Surrogate-model predictions

Compound	Symmetry	Case	Functional	Remark	Result
zinc-blende GaAs	F-43m	nearest-neighbor pair of a Be atom at an interstitial site and Mg substituting for Ga	ML-HSE06	-	equilibrium binding energy at the valence band's top 0.9 eV
4H-SiC	P63mc	Cu atom at an interstitial site beside Si replacing a C atom	ML-predicted HSE06	-	binding energy (positive if they attract) (Si_C(+1) + Cu_i(+1) → Si_C–Cu_i(+2)) 0.2 eV
bixbyite In2O3	Ia-3	complex of a Be atom occupying an In site and a Na interstitial	surrogate HSE06	-	binding energy with pair and constituents neutral 2.42 eV
ZnO	P63mc	H on interstitial sites carrying total charge -1, wurtzite	estimated r2SCAN	-	migration barrier 1.04 eV
hexagonal BN	-	extra, interstitial F atom beside a Cu atom at an interstitial site	estimated HSE06	-	neutral complex dissociation energy 5.08 eV
cubic Sc2O3	Ia-3	extra Cl atom between lattice sites paired with the Cl_O substitutional defect at nearest-neighbour distance	ML-HSE06	shallow levels aren't counted	transition level above valence band (+2/+1) 2.74 eV
α-Al2O3	-	zinc in place of one aluminum atom beside a phosphorus atom occupying an oxygen site	ML-predicted HSE06	-	pair binding energy (P_O(+3) + Zn_Al(-1) → P_O–Zn_Al(+2)) 2.29 eV
YOF	R-3m	-4 state of substitutional Fe on the Y sublattice diffusing with a Y vacancy, rhombohedral	surrogate r2SCAN	-	energy barrier for diffusion (excluding formation) 2.69 eV
Si3N4	P63/m	vacancy-mediated I diffusion, β-phase, on N's site, paired with a vacancy of N, charge +3	ML-estimated r2SCAN	-	migration barrier 5.07 eV
orthorhombic Si2N2O	-	Cl on the N sublattice and O occupying one N site on neighbouring sites	ML-HSE06	-	pair binding energy for a Fermi level at the conduction band's bottom -0.59 eV
HfZrO4	Pc	nearest-neighbour pair of P on the O sublattice and the Al_Hf substitutional defect, an ordered alloy	ML-HSE06	shallow levels aren't counted	position of the +6/+4 level above the VBM 1.46 eV
MgO	Fm-3m	1NN complex of the Ca_Mg substitutional defect with a single Zr atom replacing Mg	estimated HSE06	shallow levels aren't counted	thermodynamic charge transition level (+1/0) from the valence band 5.47 eV